# Surrogate-model predictions

We ran ML-r2SCAN meta-GGA on SnZn$_{2}$Zr$_{2}$ [Cmmm] and found that its average sound velocity is 3.2 km/s.

We ran ML-r²SCAN with HSE06 band edges on V$_{S}$ in CdCu$_{2}$SiSSe$_{3}$ [Cm] (in the growth that favours it most) (remark: further charges may be stable) and found that its energy of formation for net charge +2 with the electron chemical potential at the VBM is 1.2 eV.

When AgCuIn$_{2}$ [P2$_{1}$/m] is calculated with ML-r2SCAN meta-GGA, the R at λ = 650 nm is 80 %.

When Be2P4Sb [I4/mmm] is calculated with ML-r²SCAN+rVV10, the R at λ = 450 nm is 38 %.